* tetragonal molybdenum monoboride (001)/orthorhombic AlO<sub>2</sub>H (100) Schottky contact, lattice match 2: ML-r²SCAN+rVV10 with HSE06 band edges (remark: this method failed a lab check) n-type Schottky barrier 3.43 eV
* hexagonal Ti<sub>2</sub>AlC (0001)/cubic magnesium selenide (100) Schottky contact: ML-r²SCAN+rVV10 with HSE06 band edges (remark: this method failed a lab check) n-type Schottky barrier -0.37 eV
* cubic zirconium nitride (100)/monoclinic hafnium trisulfide (001) Schottky contact: ML-r²SCAN+rVV10 with HSE06 band edges (remark: this method failed a lab check) n-type Schottky barrier 0.26 eV
* cubic FeCo (110)/trigonal hafnium disulfide (0001) Schottky contact: ML-r²SCAN+rVV10 with HSE06 band edges (remark: this method failed a lab check) n-type Schottky barrier 0.28 eV
* cubic iridium (110)/rhombohedral KTbS<sub>2</sub> (10-14) Schottky contact: ML-r²SCAN+rVV10 with HSE06 band edges (remark: this method failed a lab check; 4f levels left out) n-type Schottky barrier 1.01 eV
* cubic MgAg (110)/tetragonal AlGaAs<sub>2</sub> (100) [zincblende (110)] Schottky contact: ML-r²SCAN+rVV10 with HSE06 band edges (remark: this method failed a lab check) n-type Schottky barrier 0.92 eV
* Immm Ti3B4(001) on P63/mmc BN(0001): ML-r²SCAN+rVV10 with HSE06 band edges (remark: this method failed a lab check) n-type Schottky barrier 1.48 eV
* tetragonal niobium arsenide (001)/hexagonal aluminum nitride (10-10) Schottky contact: ML-r²SCAN+rVV10 with HSE06 band edges (remark: this method failed a lab check) n-type Schottky barrier 2.60 eV
* Fm-3m TaC(100) on P-4m2 InGaSb2(100) [zincblende (110)]: ML-r²SCAN+rVV10 with HSE06 band edges (remark: this method failed a lab check) n-type Schottky barrier 0.09 eV
* titanium disilicide (001) (Cmcm)/cubic barium selenide (100) Schottky contact: ML-r²SCAN+rVV10 with HSE06 band edges (remark: this method failed a lab check) n-type Schottky barrier 0.89 eV
* cubic platinum (110)/cubic Hg<sub>3</sub>S<sub>2</sub>Cl<sub>2</sub> (100) Schottky contact: ML-r²SCAN+rVV10 with HSE06 band edges (remark: this method failed a lab check) n-type Schottky barrier 0.90 eV
* cubic ZrRh<sub>3</sub> (100)/tetragonal CuBS<sub>2</sub> (101) Schottky contact, lattice match 3: ML-r²SCAN+rVV10 with HSE06 band edges (remark: this method failed a lab check) n-type Schottky barrier 1.48 eV
* tetragonal Hf<sub>3</sub>Ge (110)/rhombohedral calcium uranate (01-12) Schottky contact: ML-r²SCAN+rVV10 with HSE06 band edges (remark: this method failed a lab check) n-type Schottky barrier 0.48 eV
* orthorhombic copper monotelluride (001)/cubic germanium telluride (111) Schottky contact: ML-r²SCAN+rVV10 with HSE06 band edges (remark: this method failed a lab check) n-type Schottky barrier 0.55 eV
* cubic AuZn (110)/cubic magnesium oxide (100) Schottky contact, lattice match 2: ML-r²SCAN+rVV10 with HSE06 band edges (remark: this method failed a lab check) n-type Schottky barrier 4.01 eV
* hexagonal zirconium monotelluride (10-10)/cubic silver iodide (100) Schottky contact: ML-r²SCAN+rVV10 with HSE06 band edges (remark: this method failed a lab check) n-type Schottky barrier 1.44 eV
* cubic iridium (111)/cubic LiAlGe (110) Schottky contact: ML-r²SCAN+rVV10 with HSE06 band edges (remark: this method failed a lab check) n-type Schottky barrier 0.15 eV
* Immm V3B4(001) on P63/mmc MnTe(11-20): ML-r²SCAN+rVV10 with HSE06 band edges (remark: this method failed a lab check) n-type Schottky barrier 0.60 eV
* tetragonal MnIr (112)/trigonal BaMg<sub>2</sub>P<sub>2</sub> (0001) Schottky contact: ML-r²SCAN+rVV10 with HSE06 band edges (remark: this method failed a lab check) n-type Schottky barrier 0.35 eV
* hexagonal copper(II) sulfide (0001)/orthorhombic germanium monosulfide (100) Schottky contact: ML-r²SCAN+rVV10 with HSE06 band edges (remark: this method failed a lab check) n-type Schottky barrier 0.43 eV
* cubic nickel monoaluminide (110)/orthorhombic barium metaniobate (001) Schottky contact: ML-r²SCAN+rVV10 with HSE06 band edges (remark: this method failed a lab check) n-type Schottky barrier 0.43 eV
* cubic sodium (100)/tetragonal Cu<sub>2</sub>ZnSiTe<sub>4</sub> (001) Schottky contact: ML-r²SCAN+rVV10 with HSE06 band edges (remark: this method failed a lab check) n-type Schottky barrier 0.24 eV
* hexagonal Ti<sub>2</sub>InN (0001)/hexagonal SrTa<sub>4</sub>O<sub>11</sub> (11-20) Schottky contact: ML-r²SCAN+rVV10 with HSE06 band edges (remark: this method failed a lab check) n-type Schottky barrier 0.63 eV
* trigonal Ti<sub>6</sub>O (10-10)/cubic lanthanum aluminate (110) Schottky contact: ML-r²SCAN+rVV10 with HSE06 band edges (remark: this method failed a lab check) n-type Schottky barrier 0.48 eV
* cubic silver (100)/tetragonal zinc diphosphide (001) Schottky contact: ML-r²SCAN+rVV10 with HSE06 band edges (remark: this method failed a lab check) n-type Schottky barrier 0.97 eV
* hexagonal thallium (0001)/tetragonal CuBSe<sub>2</sub> (101) Schottky contact: ML-r²SCAN+rVV10 with HSE06 band edges (remark: this method failed a lab check) n-type Schottky barrier 1.61 eV
* cubic niobium (111)/cubic strontium fluoride (110) Schottky contact, lattice match 4: ML-r²SCAN+rVV10 with HSE06 band edges (remark: this method failed a lab check) n-type Schottky barrier 2.09 eV
* Fm-3m Au(111) on P4/mbm KAlF4(102): ML-r²SCAN+rVV10 with HSE06 band edges (remark: this method failed a lab check) n-type Schottky barrier 4.05 eV
* cubic yttrium dihydride (111)/rhombohedral cesium dichloroiodide (01-12) Schottky contact: ML-r²SCAN+rVV10 with HSE06 band edges (remark: this method failed a lab check) n-type Schottky barrier 1.33 eV
* tetragonal Ta<sub>3</sub>B<sub>2</sub> (100)/monoclinic hafnium oxide (10-1) Schottky contact: ML-r²SCAN+rVV10 with HSE06 band edges (remark: this method failed a lab check) n-type Schottky barrier 1.48 eV
* monoclinic tantalum diarsenide (20-1)/orthorhombic tantalum(V) nitride (001) Schottky contact: ML-r²SCAN+rVV10 with HSE06 band edges (remark: this method failed a lab check) n-type Schottky barrier 0.70 eV
* cubic niobium carbide (100)/orthorhombic aluminum tantalate (010) Schottky contact: ML-r²SCAN+rVV10 with HSE06 band edges (remark: this method failed a lab check) n-type Schottky barrier 0.83 eV